Machine-learning estimates, not calculations

compound, symmetry, case, method, result
4H-SiC, -, nearest-neighbour pair of the Co_i defect and the Hf-on-Si substitution, ML-HSE06, binding energy (positive if they attract) (Hf_Si(0) + Co_i(+2) → Hf_Si–Co_i(+2)) 0.42 eV
β-Si3N4, P63/m, Nb on Si's site next to Sn on Si's site, estimated HSE06, binding energy (positive if they attract) (Fermi level at mid-gap) 0.07 eV
diamond cubic Si, Fd-3m, Cu_i-H_i complex, ML-HSE06, binding energy (Fermi level at mid-gap) 0.84 eV
monoclinic hafnia, -, interstitial vanadium adjacent to interstitial sodium, ML-predicted HSE06, binding energy (positive if they attract) (Na_i(+1) + vanadium_i(-1) → Na_i–vanadium_i(0)) 0.57 eV
wurtzite ZnO, -, Sn on Zn's site next to interstitial Cr, ML-predicted HSE06, binding energy of the pair in charge state +4 -1.71 eV
tetragonal rutile SnO2, -, O_Sn-Ni_i complex, ML-predicted HSE06, pair binding energy at total charge -2 3.23 eV
ZnTe, F-43m, Mo on Zn's site next to P on Zn's site, ML-estimated HSE06, neutral binding energy 0.29 eV
2H-WSe2, P63/mmc, single Fe atom replacing W as a nearest neighbour of the Ga_Se substitutional defect, ML-HSE06, energy gain upon Fe_W(0) + Ga_Se(0) → Fe_W–Ga_Se(0) 0.43 eV
α-Ge, -, single Zn atom replacing Ge paired with an extra Be atom between lattice sites at nearest-neighbour distance, ML-estimated HSE06, complex binding energy with E_F at the valence band's top 1.58 eV
zinc-blende GaAs, F-43m, Ge on Ga's site next to Sn on Ga's site, estimated HSE06, neutral-state association energy -0.28 eV
α-Al2O3, -, Ba_Al-Mg_Al pair, ML-estimated HSE06, "binding energy, neutral complex from neutral partners 1.36 eV"
wurtzite AlN, -, nearest-neighbour pair of a single Be atom replacing Al and As occupying one N site, estimated HSE06, binding energy (positive if they attract) (As_N(+3) + Be_Al(0) + h⁺ → As_N–Be_Al(+4)) 3.08 eV
hafnon (HfSiO4), -, Al on the Hf site next to Ge substituting for Si, surrogate HSE06, binding energy (attraction positive) for Al_Hf(0) + Ge_Si(0) → Al_Hf–Ge_Si(0) 0.34 eV
HfZrO4, Pc, "Li-on-Hf substitution in the first coordination shell of one O atom in an interstitial position, an ordered alloy", ML-predicted HSE06, binding energy (positive if they attract) (Li_Hf(0) + O_i(+1) → Li_Hf–O_i(+1)) 2.12 eV
wurtzite GaN, -, nearest-neighbour configuration of La substituting for Ga and P occupying one N site, ML-predicted HSE06, pair binding energy (La_Ga(+1) + P_N(0) → La_Ga–P_N(+1)) 0.08 eV
rhombohedral LaAlO3, -, complex of C replacing an O atom and Si on the La site, ML-HSE06, fixed-charge binding energy for C_O(-2) + Si_La(-1) → C_O–Si_La(-3) 1.06 eV
anatase TiO2, I41/amd, one As atom in place of a host O atom as a nearest neighbour of an extra Li atom between lattice sites, ML-estimated HSE06, "energy lowering upon pairing, As_O(+7) + Li_i(+1) → As_O–Li_i(+8) -0.35 eV"
bromellite (BeO), -, fluorine at an oxygen site next to a nitrogen interstitial, ML-HSE06, fixed-charge binding energy (q = +3) -1.15 eV
bulk hexagonal BN, -, complex of zinc on the boron site and a fluorine atom at an interstitial site, estimated HSE06, "complex binding energy, Zn_B(-1) + F_i(+1) → Zn_B–F_i(0) 2.18 eV"
baddeleyite (ZrO2), -, substitutional Zn on the Zr site directly beside one In atom in place of a host Zr atom, ML-HSE06, defect-pair binding energy for In_Zr(0) + Zn_Zr(0) → In_Zr–Zn_Zr(0) 0.99 eV
molybdenite (MoS2), P63/mmc, Si on Mo's site next to a vacancy of Mo, ML-estimated HSE06, fixed-charge binding energy (q = -1) 1.18 eV
rutile GeO2, -, Fe replacing a Ge atom next to a H interstitial, estimated HSE06, binding energy (positive if they attract) (Fermi level at the conduction band's bottom) 0.64 eV
α-SnO, P4/nmm, N_i defect directly beside an extra Cu atom between lattice sites, ML-predicted HSE06, pair binding energy at total charge 0 0.8 eV
zinc-blende BAs, -, single Al atom replacing B paired with one Na atom in an interstitial position at nearest-neighbour distance, estimated HSE06, binding energy (positive if they attract) (Al_B(0) + Na_i(+1) → Al_B–Na_i(+1)) 0.15 eV